compound & theory & remark & Φ$_{Bn}$ [eV] \\
\hline
P63/mmc Dy(10-10) on F-43m CdS(110) & ML-r2SCAN+rVV10 with HSE06 band edges & this method failed a lab check; 4f levels left out & -0.04 \\
P6/mmm TaB2(10-12) on C2/m In2Ge2O7(111) & ML-r2SCAN+rVV10 with HSE06 band edges & this method failed a lab check & 0.10 \\
RuO$_2$(110) (P4$_2$/mnm) deposited on AgCuS(010) (Cmcm) & ML-r2SCAN+rVV10 with HSE06 band edges & this method failed a lab check & 0.69 \\
CuAu$_3$(111) (Pm$\bar{3}$m) deposited on Ga$_2$O$_3$(0001) (R$\bar{3}$c) & ML-r2SCAN+rVV10 with HSE06 band edges & this method failed a lab check & 1.91 \\